# Approximate values from a learned model

Compound; Theory; Remark; Young's modulus [GPa]
glassy (Sn₀.₉Ge₀.₁)O₂; ML-r2SCAN+rVV10; a learned potential made the glass; 121
glassy silicon-phosphorus-sulfur (39 at.% Si, 27 at.% P and 34 at.% S); ML-r2SCAN+rVV10; a learned potential made the glass; 31.7
glassy B/Ga-doped SiO₂ (8 cation % B and 6 cation % Ga); ML-r2SCAN+rVV10; a learned potential made the glass; 61
melt-quenched amorphous zirconium-tantalum-tungsten-boron (52 at.% Zr, 9 at.% Ta, 7 at.% W and 32 at.% B); ML-DFT (r2SCAN); "a learned potential made the glass; the modulus is about 15% above a fully relaxed glass's"; 132